A fitted model's guesses for known or invented materials (not first-principles results)

Crystal  Method  Remark  Result
In0.25Ga0.75As0.0625P0.9375–AlAsP (P fraction 0.375) heterointerface on a (001) InP substrate  ML-HSE06 with spin–orbit coupling  this method failed a lab check  valence band lineup (In0.25Ga0.75As0.0625P0.9375 measured from AlAs0.625P0.375) 0.33 eV
In0.5625Ga0.4375As/In0.8125Ga0.1875As0.3125P0.6875 on InAs(001)  ML-HSE06 with spin–orbit coupling  this method failed a lab check  valence band lineup (In0.5625Ga0.4375As measured from In0.8125Ga0.1875As0.3125P0.6875) 0.21 eV